Approximate values: calculated results with some random noise added.

For a film of Zn2SnO4 (101) [spinel (111)] on MgO2H2 (0001), the barrier height for electrons going from MgO2H2 to Zn2SnO4 at the approximate r2SCAN+rVV10 with HSE06 band edges level of theory is -2.01 eV.
The approximate r2SCAN+rVV10 with HSE06 band edges result for the barrier height for electrons going from InGaO3 to YN of a film of YN (100) on InGaO3 (10-12) is about 1.37 eV.
Q: What is the approximate r2SCAN+rVV10 with HSE06 band edges barrier height for electrons going from Sc2O3 to Sr4As2O for a film of Sr4As2O (001) on Sc2O3 (100)? A: 0.25 eV.
Next is a film of Ge (100) on BaSrTi2O6 (110) [perovskite (100)], where approximate r2SCAN+rVV10 with HSE06 band edges puts the barrier height for electrons going from BaSrTi2O6 to Ge at about 0.55 eV.
In this work, the barrier height for electrons going from Cu2ZnSnSe4 to HfO2 for a film of tetragonal HfO2 (001) on Cu2ZnSnSe4 (001) at the approximate r2SCAN+rVV10 with HSE06 band edges level is about 1.56 eV.
